These notes report only estimates from a machine-learned model of what the named methods would give, not calculations or measurements. Some random noise has been added.

Estimated sequential binding energy (energy with which the preformed neutral cluster holds one further neutral interstitial) for platinum at an interstitial site bound to a complex of one vacancy and three S on adjoining lattice sites in Si-I (ML-estimated HSE06): 1.7 eV.
With exchange and correlation described by ML-estimated r²SCAN+rVV10, the interfacial work of separation for the lead (001)/calcium hexaboride-structured lanthanum hexaboride (111) stack with 1.3e15 atoms/cm² of manganese between the layers (remark: this method has passed no lab check, and failed one on pairs that react) is about 2.24 J/m2.
Question: For a defect pair of a beryllium-for-silicon substitution and vanadium at an interstitial site in zinc-blende SiGe (an ordered alloy), what is the pair binding energy (positive means attraction) for neutral pair from neutral constituents in ML-estimated HSE06? Answer: 2.24 eV.
For the gold (001)-on-scheelite-structured hafnium germanate (001) interface carrying sulfur at an areal density of 3.4 nm^-2 (remark: this method failed a lab check: a work of adhesion's change between two substrates), the ML-estimated r²SCAN+rVV10 work of separation after relaxation is 0.4 J/m2.
